Estimated by a model fitted to DFT

zinc-blende GaAs (space group F-43m), P on Ga's site next to Sn on Ga's site by ML-HSE (remark: shallow levels aren't counted) → (3+/+) transition level above the valence band 0.49 eV
o-hafnium dioxide (space group Pca2₁), N–N defect pair (Nᵢ–N_O) by estimated HSE (remark: shallow levels aren't counted) → (0/2−) transition level below the conduction band 2.88 eV
zinc-blende SiGe, Y–Sb defect pair (Y_Si–Sb_Si), compositionally ordered alloy by estimated HSE (remark: shallow levels aren't counted) → (+/0) donor level above the valence band 0.02 eV
alpha-aluminium oxide (space group R3̄c), Li–Be defect pair (Li_Al–Be_Al) by ML-estimated HSE → Eb (Be_Al⁺ + Li_Al⁺ → (Be_Al-Li_Al)²⁺, > 0 is attractive) 0.53 eV
rhombohedral lithium metatantalate (space group R3c), diffusion of interstitial B, 1- charge state by surrogate HSE → migration barrier 1.36 eV
baddeleyite (zirconium oxide), N–C defect pair (Nᵢ–C_O) by surrogate HSE (remark: shallow levels aren't counted) → (5+/3+) transition level above the valence band 2.13 eV
ZnO (space group P63mc), As migration by the vacancy mechanism, wurtzite, on O's site, paired with a vacancy of O, charge -1 by surrogate HSE → migration barrier 2.99 eV
3C-carborundum (space group F4̄3m), v_C-mediated N_C diffusion, 1- charge state by ML-predicted r²SCAN → migration barrier 3.85 eV
elemental silicon (Si), Na–Na defect pair (Naᵢ–Naᵢ) by estimated HSE (remark: shallow levels aren't counted) → (2+/0) transition level above the valence band 0.98 eV
gallium(III) nitride (GaN), Ga–Ge defect pair (Gaᵢ–Ge_Ga) by ML-predicted HSE → Eb (Fermi energy at mid-gap, > 0 is attractive) -1.02 eV
diamond (carbon), Ni–F defect pair (Niᵢ–Fᵢ) by surrogate HSE → Eb (Fermi energy at mid-gap, > 0 is attractive) 1.32 eV
GaSb (space group F-43m), Si migration by the vacancy mechanism, zinc-blende, on Ga's site, paired with a vacancy of Ga, charge -2 by ML-estimated r²SCAN → migration barrier 1.84 eV
hafnium zirconate (HfZrO₄) (space group Pc), S–B defect pair (S_O–B_Zr), compositionally ordered alloy by surrogate HSE → Eb (B_Zr³⁻ + S_O⁰ → (B_Zr-S_O)³⁻, > 0 is attractive) 1.49 eV
ZnSe (space group F-43m), W migration by the interstitial mechanism, zinc-blende, charge +3 by ML-estimated r²SCAN → migration barrier 1.28 eV
β-gallia (space group C2/m), Co–F defect pair (Coᵢ–F_O) by ML-estimated HSE → Eb (neutral defects, > 0 is attractive) -0.27 eV
bulk 2H-tungsten(IV) selenide (space group P6₃/mmc), diffusion of interstitial Nb, 1+ charge state by ML-estimated r²SCAN → migration barrier 1.5 eV
alpha-stannous oxide, Na–La defect pair (Na_Sn–La_Sn) by estimated HSE → Eb (La_Sn⁻ + Na_Sn⁻ → (La_Sn-Na_Sn)²⁻, > 0 is attractive) -0.11 eV
hexagonal lanthanum(III) oxide, Zr–S defect pair (Zr_La–S_O) by ML-estimated HSE (remark: shallow levels aren't counted) → (5+/3+) transition level above the valence band 1.46 eV
indium gallium zinc oxide (InGaZnO₄) (space group P2/m), In–Y defect pair (Inᵢ–Y_Ga), compositionally ordered alloy by ML-estimated HSE → Eb (Y_Ga⁰ + Inᵢ³⁺ → (Y_Ga-Inᵢ)³⁺, > 0 is attractive) 0.51 eV
rutile stannic oxide (space group P4₂/mnm), C–As defect pair (Cᵢ–As_O) by ML-predicted HSE → Eb (Fermi energy at the conduction band edge, > 0 is attractive) 1.26 eV
beta-trisilicon tetranitride, Zr–Al defect pair (Zr_Si–Al_Si) by surrogate HSE (remark: shallow levels aren't counted) → (0/−) acceptor level below the conduction band 5.09 eV
HfSiO4 (space group I41/amd), Re on Hf's site next to Re on Si's site by ML-predicted HSE (remark: shallow levels aren't counted) → (4−/5−) transition level above the valence band 7.17 eV
α-quartz germanium oxide (space group P3₁21), Si–Ag defect pair (Si_Ge–Ag_Ge) by ML-estimated HSE → Eb (Ag_Ge⁻ + Si_Ge⁰ → (Ag_Ge-Si_Ge)⁻, > 0 is attractive) 0.43 eV
InP (space group F-43m), Ni migration by the interstitial mechanism, zinc-blende, charge +1 by ML-predicted r²SCAN → migration barrier 0.51 eV
2H-WS2 (space group P63/mmc), Be on W's site next to interstitial C by ML-HSE → Eb (neutral defects, > 0 is attractive) 4.07 eV
magnesia (MgO), Hf–C defect pair (Hf_Mg–C_O) by ML-predicted HSE → Eb (C_O²⁻ + Hf_Mg⁺ → (C_O-Hf_Mg)⁻, > 0 is attractive) 1.93 eV
rhombohedral lanthanum aluminum oxide, F–Ti defect pair (Fᵢ–Ti_La) by ML-HSE (remark: shallow levels aren't counted) → (+/0) donor level below the conduction band 4.53 eV
aluminium nitride (AlN), Ti–As defect pair (Ti_Al–As_N) by surrogate HSE (remark: shallow levels aren't counted) → (4+/3+) transition level above the valence band 0.03 eV
bixbyite indium sesquioxide (space group Ia3̄), diffusion of interstitial Ga, 3+ charge state by ML-r²SCAN → migration barrier 1.16 eV